Machine-learning estimates, not calculations

When S at a site normally held by Si directly beside P occupying one Si site in 4H-SiC is calculated with ML-estimated HSE06, the binding energy for P_Si(+1) + S_Si(+2) → P_Si–S_Si(+3) is -1 eV. When Y on Hf's site next to interstitial Na in monoclinic HfO2 is calculated with estimated HSE06, the complex binding energy with E_F at mid-gap is 0.32 eV. We ran ML-HSE06 on a Si atom occupying an O site next to a vacancy on the Si site in α-quartz SiO2 (space group P3221) and found that its binding energy for Si_O(0) + v_Si(-1) → Si_O–v_Si(-1) is 8.82 eV. We ran ML-predicted HSE06 on a complex of I on the P site and substitutional Zn on the Ga sublattice in zinc-blende GaP (remark: shallow levels aren't counted) and found that its transition level above valence band (+1/-1) is 2.23 eV. When a single In atom replacing Si with the Cu_i defect as its nearest neighbour in hafnon, HfSiO4 is calculated with ML-estimated HSE06, the binding energy (positive if they attract) (between neutral defects) is 6.19 eV. When a complex of a selenium atom occupying a nitrogen site and interstitial fluorine in wurtzite GaN is calculated with estimated HSE06, the binding energy of the complex formed via Se_N(+1) + F_i(+1) → Se_N–F_i(+2) is -0.33 eV. When the Cu_i defect directly beside an extra O atom between lattice sites in c-Si is calculated with estimated HSE06 (remark: shallow levels aren't counted), the ε(+1/0) referenced to the valence band edge is 1.07 eV. When the Ti_Ga-H_i complex in beta-Ga2O3 (space group C2/m) is calculated with ML-predicted HSE06, the stabilization energy of the pair in Ti_Ga(0) + H_i(+1) → Ti_Ga–H_i(+1) is 0.02 eV. We ran ML-estimated HSE06 on C substituting for O next to Mg substituting for Ge in quartz-type GeO2 (remark: shallow levels aren't counted) and found that its transition level above valence band (+2/+1) is 2.8 eV. When substitutional N on the S site and substitutional K on the Mo site side by side in 2H-MoS2 (space group P63/mmc) is calculated with ML-HSE06, the binding energy (positive if they attract) (K_Mo(-2) + N_S(-1) → K_Mo–N_S(-3)) is 0.09 eV. When the Te_Ge substitutional defect and the Te-on-Ge substitution on neighbouring sites in diamond-cubic Ge (space group Fd-3m) is calculated with surrogate HSE06, the fixed-charge binding energy for Te_Ge(+2) + Te_Ge(+2) + 2 e⁻ → Te_Ge–Te_Ge(+2) is -0.13 eV. We ran ML-predicted HSE06 on a complex of P substituting for N and a N_i interstitial in BN (space group F-43m) (remark: shallow levels aren't counted) and found that its location of ε(+3/+1) above the valence band edge is 0.99 eV. When a nearest-neighbor pair of Li in place of one Zr atom and C at a Hf site in HfZrO4 (space group Pc) (an ordered alloy) is calculated with ML-HSE06 (remark: shallow levels aren't counted), the -1/-3 level, VBM-referenced is 1.86 eV. We ran ML-estimated r2SCAN on Fe in interstitial configuration carrying total charge 0 in ZnSe (zinc-blende) and found that its hopping barrier for long-range diffusion is 0.54 eV. When Mg on C's site next to interstitial Cu in cubic diamond (C) is calculated with surrogate HSE06 (remark: shallow levels aren't counted), the transition level above valence band (+1/0) is 1.49 eV. We ran ML-estimated r2SCAN on diffusing Ta interstitials in the +5 charge state in Sc2O3 (space group Ia-3) (bixbyite) and found that its rate-limiting migration barrier is 2.69 eV.